# Surrogate-model predictions for known or invented materials (not first-principles results)

Calculations on Sr2Si7H3Cl8 (10-14) [R-3m] with ML-DFT-r2SCAN yield a surface energy γ of 0.3 J m⁻².
With ML-DFT-r2SCAN, we obtain for Be4BP (1 0 0) [Pnma] a surface energy γ of 1.1 J m⁻².
With ML-DFT-r2SCAN, we obtain for Re2BC (0001) [P-3m1] a surface energy γ of 3.3 J m⁻².
With ML-r2SCAN+D4, we obtain for Si8I3NO2 (2 0 -1) [P1] a surface energy γ of 0.2 J m⁻².
With ML-DFT-r2SCAN, we obtain for the (111) surface of ScRh7 [Fm-3m] a surface energy γ of 2.1 J m⁻².
Calculations on Hg2In2As (01-15) [R-3m] with ML-r2SCAN+rVV10 yield a surface energy γ of 0.5 J m⁻².
With ML-DFT-r2SCAN, we obtain for Ga4O3(BO3)2 (2 0 -1) [C2/m] a surface energy γ of 0.8 J m⁻².
With ML-r2SCAN+rVV10, we obtain for TlPt2Se3 (0001) [P-3m1] a surface energy γ of 0.2 J m⁻².